Estimated by a model fitted to DFT

Crystal, Space group, System, Method, Remark, Result
4H-silicon carbide, -, B(Si)-Zn(C) associate, ML-estimated DFT-HSE06, shallow levels aren't counted, ε(−2/−3) − E_v 2.85 eV
alpha-quartz silica, "P3_221, No. 154", Sb(Si)-Li(i) associate, estimated DFT-HSE06, -, E_b for Fermi energy at the conduction band edge (positive = bound) 1.03 eV
c-silicon, -, Li(i)-Si(i) associate, ML-DFT-HSE06, shallow levels aren't counted, E_c − ε(+3/+1) 1.01 eV
orthorhombic hafnium oxide, "Pca2_1, No. 29", Lu(Hf)-F(i) associate, surrogate DFT-HSE06, shallow levels aren't counted, ε(0/−1) − E_v 1.09 eV
alpha-Al2O3, R-3c, Ga on Al's site next to Li on Al's site, ML-DFT-HSE06, -, E_b for Ga(Al)× + Li(Al)′ -> (Ga(Al)–Li(Al))′ (positive = bound) 0.08 eV
wurtzite gallium nitride, -, F(N)-Y(Ga) associate, ML-estimated DFT-HSE06, -, E_b for neutral defects (positive = bound) 0.8 eV
monoclinic IGZO, "P2/m, No. 10", "Ca(Ga)-Cd(Ga) associate, atomically ordered alloy", ML-DFT-HSE06, -, E_b for Fermi energy at the valence band edge (positive = bound) 0.18 eV
tetragonal zirconia, "P4_2/nmc, No. 137", "Be diffusing interstitially, q = +2", ML-estimated DFT-r2SCAN, -, migration barrier 1.05 eV
β-Ga2O3, C2/m, Ge on Ga's site next to interstitial Cl, surrogate DFT-HSE06, shallow levels aren't counted, ε(+1/0) − E_v 3.06 eV
monoclinic ordered Hf0.5Zr0.5O2, "Pc, No. 7", "Ta(Hf)-N(i) associate, atomically ordered alloy", ML-predicted DFT-HSE06, -, E_b for Fermi energy at the conduction band edge (positive = bound) 0.01 eV
sphalerite zinc selenide, -, Cu(Zn)-Ta(Zn) associate, estimated DFT-HSE06, -, E_b for Cu(Zn)′ + Ta(Zn)• -> (Cu(Zn)–Ta(Zn))× (positive = bound) 0.48 eV
argutite (germanium dioxide), -, La(Ge)-Ti(Ge) associate, ML-DFT-HSE06, shallow levels aren't counted, ε(+2/+1) − E_v 0.01 eV
zinc-blende ZnS, F-43m, P on Zn's site next to a vacancy of Zn, ML-DFT-HSE06, -, E_b for P(Zn)× + V(Zn)′′ -> (P(Zn)–V(Zn))′′ (positive = bound) 0.38 eV
wurtzite zinc oxide, -, As(O)-Ga(Zn) associate, surrogate DFT-HSE06, -, E_b for Fermi energy at the conduction band edge (positive = bound) 0.9 eV
zinc-blende cadmium telluride, "F-43m, No. 216", C(Te)-H(i) associate, ML-estimated DFT-HSE06, shallow levels aren't counted, E_c − ε(+1/−1) 1.3 eV